Estimates, from a fitted model

RT ML-estimated phonon thermal conductivity of CdTi(NiSn)2: 3.14 W/(m K)
RT ML-estimated phonon thermal conductivity of La0.8811Pd0.0089Fe4Sb12.02: 1.60 W/(m K)